Estimates from a network trained on simulations (not first-principles results)

an ML model of a dielectric-dependent hybrid+SOC predicts that the junction between β-(InxGa1−x)2O3 (x = 0.125) and β-Al0.25In0.25Ga1.5O3 grown on β-AlGaO3(010) (remark: this method failed a lab check) has a hole barrier from the first layer into the second of -0.03 eV.
an ML model of a dielectric-dependent hybrid+SOC gives the junction between CaSnO3 and CaHfxSn1−xO3 (x = 0.75) grown on KTa0.75Nb0.25O3(001) (remark: this method failed a lab check) a hole barrier from the first layer into the second of -0.25 eV.
an ML model of a dielectric-dependent hybrid+SOC predicts that the junction between Ca0.5Pb0.5Zr0.5Hf0.5O3 and KxNa1−xSbO3 (x = 0.5) grown on PrScO3(001) (remark: this method failed a lab check) has a hole barrier from the first layer into the second of 1.42 eV.
an ML model of a dielectric-dependent hybrid+SOC predicts that Sr0.5Pb0.5Sn0.5Ti0.5O3/Ba0.5Sr0.5TiO3 on Sr0.5Ca0.5Zr0.75Ti0.25O3(001) (remark: this method failed a lab check) has a hole barrier from the first layer into the second of 0.39 eV.